# Neural-network predictions for real and hypothetical materials (not simulated directly)

crystal	functional	remark	work of separation [J/m²]
YMg(100) [Pm-3m] with a RbYS2(10-14) [R-3m] overlayer, coincidence cell 3	ML-r2SCAN+rVV10	this method failed a lab check	1.18
P63/mmc Ho(10-10) on Fm-3m Au(110), fit 2	ML-r2SCAN+rVV10	this method failed a lab check	4.22
BN(100) [F-43m] with a TlCl(100) [Pm-3m] overlayer	ML-r2SCAN+rVV10	this method failed a lab check	0.42
ScPO4(110) [I41/amd] with a HoHg(100) [Pm-3m] overlayer	ML-r2SCAN+rVV10	this method failed a lab check	1.75
CdS(11-20) [P63mc] with a Ni2B(110) [I4/mcm] overlayer	ML-r2SCAN+rVV10	this method failed a lab check	1.91
MoGe2(001) [Pnma] with a CaMg2As2(0001) [P-3m1] overlayer	ML-r2SCAN+rVV10	this method failed a lab check	1.63
Sr(10-10) [P63/mmc] with a BaNbO3(111) [Pm-3m] overlayer	ML-r2SCAN+rVV10	this method failed a lab check	1.83
Au(111) [Fm-3m] with a Ca2SiO4(010) [Pnma] overlayer, coincidence cell 2	ML-r2SCAN+rVV10	this method failed a lab check	0.96
SiC(110) [F-43m] with a LaRh2(111) [Fd-3m] overlayer	ML-r2SCAN+rVV10	this method failed a lab check	3.01
Bi2O2Se(103) [I4/mmm] with a LiB3O5(100) [Pna21] overlayer	ML-r2SCAN+rVV10	this method failed a lab check	0.70
SnS2(0001) [P-3m1] with a K2Pt(111) [Fm-3m] overlayer	ML-r2SCAN+rVV10	this method failed a lab check	0.47
Ca2Ta2O7(110) [Fd-3m] with a LiCl(100) [Fm-3m] overlayer	ML-r2SCAN+rVV10	this method failed a lab check	0.47
Rb2HgO2(001) [I4/mmm] with an In(001) [I4/mmm] overlayer	ML-r2SCAN+rVV10	this method failed a lab check	0.28
I41md NbAs(101) on R-3c LaAlO3(10-14), fit 2	ML-r2SCAN+rVV10	this method failed a lab check	1.54
Pd3Sn(100) [Pm-3m] with a TaC(100) [Fm-3m] overlayer	ML-r2SCAN+rVV10	this method failed a lab check	2.84
Ta2O5(110) [C2/c] with a Ti3InN(100) [Pm-3m] overlayer	ML-r2SCAN+rVV10	this method failed a lab check	2.31
Hf(10-11) [P63/mmc] with a NiSb2(110) [Pnnm] overlayer	ML-r2SCAN+rVV10	this method failed a lab check	3.12
Si3Ge(110) [P-4m2] [diamond structure (100)] with a Mg3P2O8(011) [P21/c] overlayer	ML-r2SCAN+rVV10	this method failed a lab check	0.60
Na3P(0001) [P63/mmc] with an YbPd(111) [Pm-3m] overlayer	ML-r2SCAN+rVV10	this method failed a lab check	1.27
SiO2(001) [P41212] with a CdP2(100) [Pna21] overlayer	ML-r2SCAN+rVV10	this method failed a lab check	1.22
InP(110) [F-43m] with an YB6(111) [Pm-3m] overlayer	ML-r2SCAN+rVV10	this method failed a lab check	0.84
R-3c LaAlO3(10-14) on Fm-3m Na2S(110)	ML-r2SCAN+rVV10	this method failed a lab check	1.00
ScB2(11-20) [P6/mmm] with an AlAs(100) [F-43m] overlayer	ML-r2SCAN+rVV10	this method failed a lab check	2.53
ThOTe(001) [P4/nmm] with a RuAs2(010) [Pnnm] overlayer	ML-r2SCAN+rVV10	this method failed a lab check	0.43
Zr(0001) [P63/mmc] with a MgCN2(01-12) [R-3m] overlayer	ML-r2SCAN+rVV10	this method failed a lab check	1.76
KNdTe2(10-14) [R-3m] with a PtCoO2(01-12) [R-3m] overlayer	ML-r2SCAN+rVV10	this method failed a lab check	1.03
Ta(110) [Im-3m] with a V2AlC(0001) [P63/mmc] overlayer	ML-r2SCAN+rVV10	this method failed a lab check	5.41
R-3m MgAl2Se4(0001) on P63/mmc Hf(0001)	ML-r2SCAN+rVV10	this method failed a lab check	1.24
CaSe(100) [Fm-3m] with a Sr4P2O(101) [I4/mmm] overlayer	ML-r2SCAN+rVV10	this method failed a lab check	0.68
ScAs(100) [Fm-3m] with a HfS2(0001) [P-3m1] overlayer	ML-r2SCAN+rVV10	this method failed a lab check	0.42
BaSnO3(110) [Pm-3m] with a PbTiO3(100) [P4mm] overlayer, coincidence cell 2	ML-r2SCAN+rVV10	this method failed a lab check	1.73
HgCdO2(11-1) [C2/m] with a RuP2(001) [Pnnm] overlayer, coincidence cell 2	ML-r2SCAN+rVV10	this method failed a lab check	2.01